Estimates for ideal, clean interfaces

Formula, Method, Remark, W_sep [J m⁻²]
tetragonal NbRu(101) deposited on rhombohedral AgInO₂(112̄0), ML-estimated r2SCAN+rVV10, this method failed a lab check: work of separation, 2.95
cubic SrS(100) deposited on monoclinic BaBiO₃(101̄), ML-estimated r2SCAN+rVV10, -, 0.8
Fdd2 Y3Ge5(011) on Pnma SrSnO3(010), ML-estimated r2SCAN+rVV10, this method failed a lab check: work of separation, 2.33
F-43m CuBr(110) on Pbam Ca2SnO4(101), ML-estimated r2SCAN+rVV10, -, 0.73
trigonal Ni₂In₃(101̄0) deposited on trigonal BaZnO₂(101̄0), ML-estimated r2SCAN+rVV10, this method failed a lab check: work of separation, 1.31
CuAu-I-type MnPt(101) deposited on tetragonal TiAl₃(101), ML-estimated r2SCAN+rVV10, -, 3.51
interface between TiN(001) and Bi₂O₃(010) (bismite structure), ML-estimated r2SCAN+rVV10, this method failed a lab check: a work of adhesion's change between two substrates, 0.85
P2/c LuTaO4(010) on P-3m1 La2O3(0001), ML-estimated r2SCAN+rVV10, -, 1.32
CuAu-type NbIr(101) deposited on hexagonal YCu₅(112̄1), ML-estimated r2SCAN+rVV10, -, 3.53
interface between Ir(001) and Si₃N₄(0001) (α-silicon nitride structure), ML-estimated r2SCAN+rVV10, this method failed its lab check, 2.31
hexagonal Mg(101̄0) deposited on cubic Fe(110), ML-estimated r2SCAN+rVV10, -, 2.59
orthorhombic Ru₄Si₃(001) deposited on tetragonal Ir₃Si(001), ML-estimated r2SCAN+rVV10, -, 4.82